Rough figures, taken from calculations and perturbed at random.

The metastable (−/2−) CTL above the VBM for a complex of carbon substituting for oxygen and gallium substituting for zirconium (C_O–Ga_Zr) in monoclinic zirconium oxide (P21/c), according to approximate r2SCAN, is about 2.8 eV.
Based on approximate r²SCAN+rVV10 with HSE06 band edges, the p-type Schottky barrier for rhombohedral Bi(0001) on a rhombohedral TlBiTe2(0001) substrate (remark: this method failed a lab check: a barrier's change between two metals on one substrate) is estimated at about 0.1 eV.
For an interfacial Zn_Ge or Zn_Si defect in the Ge/Si(111) heterostructure (1.95×10¹⁴ per cm²), we find the approximate HSE06 ΔE_seg (bulk Ge → interface) to be about 0.15 eV.
Method: approximate r²SCAN+rVV10 with HSE06 band edges; property: valence-band edge of the bottom layer above that of the top layer; structure: MoSSe on WSi2N4 (remark: this method failed a lab check: barrier for holes); value: -0.1 eV.
For the E_bind for Fermi level in the middle of the gap (positive if bound) for a complex of aluminum substituting for tin and a missing oxygen atom (Al_Sn–v_O) in rutile stannic oxide, the approximate HSE06 value is 1.63 eV.
In this work, the (−/3−) CTL below the CBM for a complex of zinc substituting for aluminum and zirconium substituting for aluminum (Zn_Al–Zr_Al) in α-aluminium oxide (remark: Zn_Al–Zr_Al(-3) has rearranged away from the named sites; some electrons of Zn_Al–Zr_Al(-3) may be the host's own) at the approximate HSE06 level is about 0.19 eV.
The approximate r²SCAN+rVV10 with HSE06 band edges number for the n-type Schottky barrier of tetragonal Ta2Se(001) on an orthorhombic Ag2O3(010) substrate (remark: this method failed a lab check: a barrier's change between two metals on one substrate) is -0.69 eV.
Our approximate HSE06 estimate of the metastable (4+/3+) CTL below the CBM for Si on Al's site next to a vacancy of N in wurtzite AlN (P63mc) (remark: Si_Al–v_N(+4) may not be converged) is 5.69 eV.
When a complex of phosphorus substituting for silicon and vanadium substituting for silicon in 4H-silicon carbide (P63mc) is treated with approximate r2SCAN, the (+/0) CTL above the VBM is 1.17 eV.
The entry for a complex of gallium substituting for silicon and oxygen at an interstitial site (Ga_Si–O_i) in 4H-silicon carbide records the approximate HSE06 metastable (2−/3−) CTL below the CBM as 0.91 eV.
[approximate r2SCAN] The segregation energy from bulk GaAs for C substituting for As or P at the In0.5Ga0.5P/GaAs(001) interface (1.56×10¹⁴ per cm²) is about 0.0 eV.
For the conduction-band edge of the top layer above that of the bottom layer of monolayer ZrS2 stacked on monolayer Mo0.75W0.25Te2 (remark: unreliable, as it has next to no gap), approximate r²SCAN+rVV10 with HSE06 band edges yields -1.1 eV.
Q: What is the approximate HSE06 metastable (5+/4+) CTL above the VBM for a complex of carbon substituting for oxygen and titanium substituting for zirconium (C_O–Ti_Zr) in monoclinic zirconium oxide? A: about 1.7 eV.
